* Hf5Ti9Ge3N8 (P63/mcm): ML-r2SCAN resistivity at 300 K 67 μΩ cm
* (101)-oriented Li2SnN2 surface (I-42d): ML-r2SCAN ionization potential 3.86 eV
* Li2Dy2Ga2Se9 (R-3m): ML-HSE06 electronic permittivity 6.69
* (010)-oriented Ba2GeSb2 surface (P21/c), from the bulk band edges: ML-r²SCAN+rVV10 ionization potential 3.08 eV
* Eu3LaCu2Al2O10 (P21): ML-r2SCAN formation energy -2.87 eV per atom
* amorphous 79.8HfO2-6.2Y2O3-6.2La2O3-7.9SiO2 (mol%): ML-r²SCAN+rVV10 (remark: a learned potential made the glass) Young's modulus 129 GPa
* K2BeZr2S6 (C2/m): ML-r²SCAN+rVV10 hole mass 0.77 m_e
* (0001)-oriented Zr2PO2 surface (P-3m1): ML-r2SCAN work function 3.51 eV
* SrFe2O4 (I422): ML-r²SCAN and HSE06 electronic permittivity 3.81
* NaLi2TlF6 (R3): ML-r²SCAN, quasi-harmonic to first order mean linear thermal expansion at 300 K by r2SCAN 28.4 10⁻⁶/K
* amorphous Ti0.89Nb0.06B0.05O0.88N0.75: ML-r²SCAN+rVV10 (remark: a learned potential made the glass) density 4.20 g/cm³
* Sn (elemental tin) (I41/amd), dilute limit of Ir doping: ML-r2SCAN heat of solution from its element 0.24 eV
* Zn2Pb3Se5 (I-4m2), substitutional Sb impurity at the Se site (SbSe): an ML model of the study of a defect (r²SCAN+rVV10, against HSE06's band edges, with one trapped carrier's self-interaction removed) (remark: further charges may be stable) defect's formation energy in mid-gap, under the growth that favours it 0.57 eV
* W5C4Sn2 (I4122): ML-r2SCAN formation energy 0.14 eV per atom
* LaScTeO6 (P312): ML-r2SCAN bulk modulus 135 GPa
* (110)-oriented K4Sr4Ga2Te9 surface (P-1): ML-r²SCAN+rVV10 ionization potential 4.40 eV